Machine-learning estimates, not calculations

formula; functional; remark; work of separation [J/m²]
I4/m Ta4N5(001) on Fm-3m K2Te(111); ML-estimated r2SCAN+rVV10; this method failed a lab check: work of separation; 0.62
R-3c Fe2O3(10-11) on F-43m YNiSb(110); ML-estimated r2SCAN+rVV10; -; 2.3
tetragonal YSi2 (103)/cubic CuBr (110) interface; ML-estimated r2SCAN+rVV10; this method failed a lab check: work of separation; 0.84
tetragonal Sr2Nb5O9 (001)/cubic SrHg (110) interface; ML-estimated r2SCAN+rVV10; -; 1.11
cubic TiRu (100)/ReO3-type UO3 (110) interface; ML-estimated r2SCAN+rVV10; this method failed a lab check: work of separation; 3.28
cubic LaNi2 (111)/tetragonal ZnCN2 (110) interface; ML-estimated r2SCAN+rVV10; this method failed a lab check: work of separation; 1.32
face-centered cubic Pt (111)/rhombohedral RbSmO2 (0001) interface; ML-estimated r2SCAN+rVV10; this method failed a lab check: work of separation; 0.71
monoclinic MoO2 (10-1)/cubic Mg2Sn (111) interface; ML-estimated r2SCAN+rVV10; this method failed a lab check: work of separation; 1.42
body-centered cubic Ta (100)/tetragonal MnF2 (100) interface; ML-estimated r2SCAN+rVV10; this method failed a lab check: work of separation; 2.16
Rh (001)–cubic perovskite-type KTaO3 (110) interface; ML-estimated r2SCAN+rVV10; this method failed a lab check: a work of adhesion's change between two substrates; 1.32
orthorhombic SrSn (010)/cubic HfRu (111) interface; ML-estimated r2SCAN+rVV10; -; 2
hexagonal Zr (10-10)/rhombohedral Bi (01-12) interface; ML-estimated r2SCAN+rVV10; -; 2.5
Fm-3m MgO(100) on Fm-3m CsH(100); ML-estimated r2SCAN+rVV10; -; 0.28
Cu3Au-type VIr3 (111)/hexagonal WB2 (0001) interface; ML-estimated r2SCAN+rVV10; -; 5.97
Fm-3m ThSe(100) on P21/c MoO2(010); ML-estimated r2SCAN+rVV10; -; 2.33
cubic SrPd2 (111)/cubic ScAl3 (100) interface; ML-estimated r2SCAN+rVV10; -; 2.32
tetragonal Rb2CaH4 (001)/rhombohedral YOF (0001) interface; ML-estimated r2SCAN+rVV10; -; 0.18
P-6m2 MoP(10-10) on Fm-3m MgO(100); ML-estimated r2SCAN+rVV10; this method failed a lab check: work of separation; 0.56
Sr (001)–rhombohedral perovskite-type LaAlO3 (10−14) interface; ML-estimated r2SCAN+rVV10; this method failed a lab check: a work of adhesion's change between two substrates; 0.99
Y(0001) on Al2O3(100) (β-gallia structure); ML-estimated r2SCAN+rVV10; this method failed a lab check: a work of adhesion's change between two substrates; 0.91
P63/mmc Al5C3N(0001) on P-3m1 Nd2O3(0001); ML-estimated r2SCAN+rVV10; -; 0.99
fluorite-type PtIn2 (110)/cubic TbHg (111) interface; ML-estimated r2SCAN+rVV10; -; 2.25
Pd (111)–lithiophosphate-type Li3PO4 (010) interface; ML-estimated r2SCAN+rVV10; this method failed a lab check: a work of adhesion's change between two substrates; 0.75
CrB-type NiB (010)/hexagonal NaO (10-10) interface; ML-estimated r2SCAN+rVV10; this method failed a lab check: work of separation; 1.27